Surrogate-model predictions

- BN (F-43m), Mo at a B site paired with a Sr atom occupying a B site: estimated HSE06 binding energy (positive if they attract) (Mo_B(+2) + Sr_B(-1) → Mo_B–Sr_B(+1)) 1.88 eV
- α-quartz SiO2, substitutional Be on the Si sublattice next to substitutional K on the Si sublattice: estimated HSE06 (remark: shallow levels aren't counted) thermodynamic charge transition level (-4/-5) from the valence band 5.2 eV
- WS2 (P63/mmc), +2 state of Cu atom at an interstitial site, bulk 2H: ML-estimated r2SCAN kinetic barrier to long-range diffusion 0.68 eV
- alpha-Al2O3, substitutional C on the O sublattice paired with Fe replacing an Al atom: surrogate HSE06 (remark: shallow levels aren't counted) energy of the -2/-3 transition above the valence band top 5.89 eV
- anatase TiO2 (I41/amd), Cl atom occupying an O site paired with a V_O vacancy: ML-predicted HSE06 binding energy (positive if they attract) (Cl_O(+1) + v_O(+2) → Cl_O–v_O(+3)) 0.1 eV
- 2H-WSe2 (P63/mmc), Zr_W-V_W pair: ML-HSE06 binding energy of the -2 complex 0.89 eV
- monoclinic HfO2, I_O substitutional defect paired with Al substituting for Hf at nearest-neighbour distance: surrogate HSE06 (remark: shallow levels aren't counted) transition level for +2/0 relative to the VBM 1.53 eV
- fluorite CaF2, Ta on Ca's site next to interstitial Na: surrogate HSE06 (remark: shallow levels aren't counted) ε(-1/-2) referenced to the valence band edge 8.88 eV
- β-Si3N4, complex of Ag in place of one Si atom and B at a Si site: ML-estimated HSE06 binding energy at E_F = the valence band's top 0.89 eV
- monoclinic ZrO2, S on O's site next to a vacancy of Zr: ML-predicted HSE06 (remark: shallow levels aren't counted) transition level above valence band (+2/-2) 2.53 eV
- ZnS, mobile interstitial Sb in charge state +2, zinc-blende: estimated HSE06 diffusion barrier 0.93 eV
- rutile SnO2, Be(Sn) diffusing via V(Sn) in charge state -6: estimated HSE06 migration barrier 1.88 eV
- Ge, +2 state of Se_Ge bound to a nearest-neighbour Ge vacancy, diamond-cubic: ML-estimated HSE06 hopping barrier for long-range diffusion 1.5 eV
- 2H-MoS2 (P63/mmc), complex of the Ta-on-Mo substitution and a single Cr interstitial at nearest-neighbour separation: ML-predicted HSE06 binding energy in the neutral charge state 1.89 eV
- 3C-SiC (F-43m), Se on Si's site next to interstitial Fe: surrogate HSE06 association energy for Se_Si(+1) + Fe_i(+1) → Se_Si–Fe_i(+2) 0.15 eV
- Cu2O (Pn-3m), carbon substituting for copper beside an As_O substitution: ML-predicted HSE06 binding energy (positive if they attract) (Fermi level at mid-gap) 2.06 eV
- HfZrO4 (Pc), complex of the Si_Hf substitutional defect and S at a site normally held by O at nearest-neighbour separation, an ordered alloy: estimated HSE06 charge-neutral pair binding energy 1.68 eV
- zinc-blende GaAs, Te_As-C_i pair: estimated HSE06 (remark: shallow levels aren't counted) +1/0 level relative to the VBM 0.73 eV
- wurtzite GaN (P63mc), C on the Ga sublattice immediately neighbouring interstitial Li: ML-HSE06 reaction energy gain for C_Ga(+1) + Li_i(+1) + 2 e⁻ → C_Ga–Li_i(0) 0.95 eV
- wurtzite ZnO, Zn-site Y with an adjacent Zn vacancy carrying total charge -1: estimated r2SCAN migration barrier 1.42 eV
- Ga2O3 (C2/m), H atom at an interstitial site carrying total charge -1, β-phase: surrogate r2SCAN rate-limiting migration barrier 1.03 eV
- sinoite (Si2N2O), nearest-neighbour configuration of one Ag atom in place of a host Si atom and a single Cl interstitial: estimated HSE06 (remark: shallow levels aren't counted) energy of the -1/-2 transition above the valence band top 2.68 eV
- diamond cubic Si (Fd-3m), interstitial Ni atom paired with Au at a site normally held by Si at nearest-neighbour distance: estimated HSE06 energy gain upon Au_Si(+1) + Ni_i(0) → Au_Si–Ni_i(+1) 0.64 eV
- bixbyite Sc2O3, Co_i-H_i complex: surrogate HSE06 (remark: shallow levels aren't counted) thermodynamic charge transition level (-1/-2) from the valence band 5.56 eV
- rhombohedral LaAlO3, Lu_La-Mg_Al complex: estimated HSE06 binding energy of the complex formed via Lu_La(0) + Mg_Al(0) → Lu_La–Mg_Al(0) 0.2 eV
- cubic BAs (F-43m), arsenic substituting for boron paired with a scandium atom occupying a boron site: ML-predicted HSE06 (remark: shallow levels aren't counted) transition level for +2/+1 relative to the VBM 0.84 eV
- wurtzite BeO (P63mc), substitutional Ga on the Be sublattice next to Hf replacing a Be atom: surrogate HSE06 binding energy (positive if they attract) (Ga_Be(+1) + Hf_Be(0) → Ga_Be–Hf_Be(+1)) 1.4 eV
- litharge-type SnO, B_Sn-Si_O pair: surrogate HSE06 binding energy in the neutral charge state 1.44 eV
- A-La2O3, vacancy on the O sublattice adjacent to vanadium in an interstitial position: ML-predicted DFT-HSE06 binding energy (positive if they attract) (between neutral defects) 0.77 eV
- zinc-blende ZnSe, nearest-neighbour configuration of Li on the Zn sublattice and substitutional Si on the Se site: ML-predicted HSE06 charge-conserving binding energy for Li_Zn(-1) + Si_Se(0) → Li_Zn–Si_Se(-1) 0.19 eV
- wurtzite AlN, O_N-Ta_Al pair: surrogate HSE06 (remark: shallow levels aren't counted) position of the +3/+2 level above the VBM 2.64 eV
- hafnon, HfSiO4, 1NN complex of one F atom in place of a host O atom with one B atom in place of a host Hf atom: ML-estimated HSE06 binding energy when E_F lies at the conduction band's bottom 0.25 eV